Estimated by a model fitted to DFT

Compound & Theory & Remark & Work of separation [J/m²] \\
\hline
TiN(100)/MgSc2S4(100) junction & ML-predicted r2SCAN+rVV10 & this method failed a lab check: work of separation & 0.8 \\
Cmcm CaAg(111) on Fm-3m La(111) & ML-predicted r2SCAN+rVV10 & - & 1.5 \\
Zr(0001) in contact with HfO2(−111) (baddeleyite structure) & ML-predicted r2SCAN+rVV10 & this method failed a lab check: a work of adhesion's change between two substrates & 2.3 \\
P4132 Nb3Al2C(110) on P4mm BaTiO3(110) & ML-predicted r2SCAN+rVV10 & this method failed a lab check: work of separation & 2 \\
BeS(110)/CuBS2(101) junction & ML-predicted r2SCAN+rVV10 & - & 0.6 \\
Hf5Si3(0001)/Ti2GaN(0001) junction & ML-predicted r2SCAN+rVV10 & - & 4.4 \\
W2C(101)/Co2FeAl(111) junction & ML-predicted r2SCAN+rVV10 & - & 4.9 \\
hexagonal C(0001)/Cu2O(110) junction & ML-predicted r2SCAN+rVV10 & this method failed a lab check: work of separation & 0.7 \\
Pm-3m NdCd(110) on Pm-3m TmIn3(110) & ML-predicted r2SCAN+rVV10 & - & 1.9 \\
Pd3Sn(100)/TaSi2(0001) junction & ML-predicted r2SCAN+rVV10 & - & 4.3 \\
TaAs(001)/AlSb(100) junction & ML-predicted r2SCAN+rVV10 & this method failed a lab check: work of separation & 2.8 \\
Ag(111) in contact with ZrSi(111) (FeB structure) & ML-predicted r2SCAN+rVV10 & this method has passed no lab check, and failed one on pairs that react & 2.2 \\
CrB4(100)/WSi2(101) junction & ML-predicted r2SCAN+rVV10 & - & 4.1 \\
MgV2O6(10-1)/cubic HfO2(111) junction & ML-predicted r2SCAN+rVV10 & - & 1.2 \\
NdBO3(101)/LaBO3(101) junction & ML-predicted r2SCAN+rVV10 & - & 1.7 \\
InP(100)/PbSe(110) junction & ML-predicted r2SCAN+rVV10 & - & 0.8 \\
Co2MnAl(100)/tetragonal YSi2(001) junction & ML-predicted r2SCAN+rVV10 & - & 4.5 \\
Zr(10-11)/cubic GaN(110) junction & ML-predicted r2SCAN+rVV10 & this method failed a lab check: work of separation & 3.6 \\
ScB2(0001)/tetragonal MoO2(100) junction & ML-predicted r2SCAN+rVV10 & - & 4.1 \\
InBi(001)/cubic C(100) junction & ML-predicted r2SCAN+rVV10 & this method failed a lab check: work of separation & 1.2 \\
K2O(111)/AlAs(111)A junction & ML-predicted r2SCAN+rVV10 & - & 0.5 \\
I4/mmm Cs2HgO2(101) on P-3m1 MgCl2(0001) & ML-predicted r2SCAN+rVV10 & - & 0.1 \\
Ag(100)/NdGa2(10-12) junction & ML-predicted r2SCAN+rVV10 & - & 1.9 \\
Fdd2 Sr3P4(110) on Ima2 Sr2In2O5(100) & ML-predicted r2SCAN+rVV10 & - & 2.6 \\